{"compound": "Sc3AuC (211) surface", "space_group": "Pm-3m", "method": "ML-r²SCAN", "vacuum work function [eV]": 2.92}
{"compound": "Ba10Rh4O3 (103) surface", "space_group": "I4/mmm", "method": "ML-r2SCAN+rVV10", "vacuum work function [eV]": 2.20}
{"compound": "La4PdPt2 (100) surface", "space_group": "C2/m", "method": "ML-r²SCAN", "vacuum work function [eV]": 2.80}
{"compound": "Sb3Pd4 (41-50) surface", "space_group": "R-3", "method": "ML-r2SCAN+rVV10", "vacuum work function [eV]": 4.76}
{"compound": "Bi7Zn3 (11-2) surface", "space_group": "C2/m", "method": "ML-r²SCAN", "vacuum work function [eV]": 4.09}
{"compound": "Li2RhBi", "space_group": "F-43m", "system": "(110) surface", "method": "ML-r2SCAN+rVV10", "vacuum work function [eV]": 3.94}
{"compound": "Nb3N2 (0001) surface", "space_group": "P-31m", "method": "ML-r²SCAN", "vacuum work function [eV]": 4.62}
{"compound": "Y2ZrN2 (0001) surface", "space_group": "P-3m1", "method": "ML-r2SCAN+rVV10", "vacuum work function [eV]": 4.08}
{"compound": "ordered Te0.5Se0.5SPt (010) surface", "space_group": "Imm2", "method": "ML-r2SCAN+rVV10", "vacuum work function [eV]": 5.39}
{"compound": "Ti3W4B8 (112) surface", "space_group": "P42mc", "method": "ML-r²SCAN", "vacuum work function [eV]": 4.46}
{"compound": "CoPdAs (001) surface", "space_group": "I4/mmm", "method": "ML-PBEsol", "vacuum work function [eV]": 4.51}
{"compound": "BaIn2Sn8 (31-3) surface", "space_group": "C2/m", "method": "ML-PBEsol", "vacuum work function [eV]": 3.87}
{"compound": "NbCoNiAl", "space_group": "F-43m", "system": "(111) surface", "method": "ML-r²SCAN", "vacuum work function [eV]": 4.62}
{"compound": "SrCr4C4 (001) surface", "space_group": "I4/m", "method": "ML-r²SCAN", "vacuum work function [eV]": 3.05}
{"compound": "GdGaSiNi3 (101) surface", "space_group": "Pnma", "method": "ML-r²SCAN", "vacuum work function [eV]": 3.35}
{"compound": "Ta5Ti9Co16Ir3 (201) surface", "space_group": "Cm", "method": "ML-r²SCAN", "vacuum work function [eV]": 4.15}